Values estimated by a neural network (not simulated directly)

| formula | symmetry | system | theory | remark | IP [eV] |
|---|---|---|---|---|---|
| C12H22BN | P21 | (001) face, from the bulk band edges | ML-r2SCAN+rVV10 | - | 5.15 |
| Ag2ZnGeTe4 | I-4 | (100) surface, from the bulk band edges | ML-DFT (r2SCAN) | - | 5.07 |
| Rb4Al3Ge3O12Br | P-43n | (110) face, from the bulk band edges | ML-DFT (r2SCAN) | - | 6.65 |
| KNa2BN4 | I4/mmm | (110) surface, from the bulk band edges | ML-hybrid DFT (HSE06) | - | 2.76 |
| Ge3W4Se3S8 | P3 | (12-30) face, from the bulk band edges | ML-r2SCAN+rVV10 | - | 5.15 |
| KNaFeCl4 | P21 | (011) face, from the bulk band edges | ML-r2SCAN+rVV10 | - | 5.10 |
| Ba4Ti3O10 | I4/mmm | (001) face, from the bulk band edges | ML-DFT (r2SCAN) | - | 3.15 |
| Ta2W2O11 | C2 | (201) face, from the bulk band edges | ML-hybrid DFT (HSE06) | - | 9.36 |
| Dy2MgSiO6 | P21/c | (11-1) face, from the bulk band edges | ML-hybrid DFT (HSE06) | 4f levels left out | 7.48 |
| Y2S3 | C2/m | (10-1) face, from the bulk band edges | ML-DFT (r2SCAN) | - | 5.83 |
| GaSe2 | Fdd2 | (100) surface, from the bulk band edges | ML-r2SCAN+rVV10 | - | 5.59 |
| MgCd3Se4 | I-42m | (001) face, from the bulk band edges | ML-hybrid DFT (HSE06) | - | 6.21 |
| Mg3InSb3 | Pc | (010) face, from the bulk band edges | ML-DFT (r2SCAN) | - | 4.58 |
| Sm2Gd3I15 | R-3 | (41-50) face, from the bulk band edges | ML-hybrid DFT (HSE06) | 4f levels left out | 7.15 |
| Zn2(BO3)Cl | R-3c | (01-15) face, from the bulk band edges | ML-hybrid DFT (HSE06) | - | 8.72 |
| Li4SnSe4 | Pnma | (201) surface, from the bulk band edges | ML-DFT (r2SCAN) | - | 5.60 |
| YAl2Sb3 | Cc | (010) face, from the bulk band edges | ML-hybrid DFT (HSE06) | - | 4.73 |
| La6UO12 | R-3 | (10-11) surface, from the bulk band edges | ML-hybrid DFT (HSE06) | - | 6.18 |
| Sc2MoO6 | C2/c | (110) face, from the bulk band edges | ML-hybrid DFT (HSE06) | - | 8.47 |
| Sr2MnWO6 | P21/c | (001) face, from the bulk band edges | ML-r2SCAN+U | - | 3.26 |
| Ba2AlSe4 | P21/c | (001) face, from the bulk band edges | ML-hybrid DFT (HSE06) | - | 4.39 |
| Al2SbAs | P-4m2 | (110) face, from the bulk band edges | ML-hybrid DFT (HSE06) | - | 5.28 |
| TlAg3S2 | P-3m1 | (10-12) face, from the bulk band edges | ML-r2SCAN+rVV10 | - | 5.18 |
| BaSF | Cmce | (310) face, from the bulk band edges | ML-hybrid DFT (HSE06) | - | 4.44 |